Machine-learning estimates, not calculations

formula  system  functional  result
baddeleyite-type HfO2  Al on the Hf sublattice next to a single Na interstitial  ML-HSE06  Fermi-level-dependent binding energy at the conduction band's bottom 0.71 eV
wurtzite AlN  substitutional Y on the Al site next to the Zn-on-Al substitution  ML-estimated HSE06  binding energy (positive if they attract) (Y_Al(0) + Zn_Al(+1) → Y_Al–Zn_Al(+1)) 0.23 eV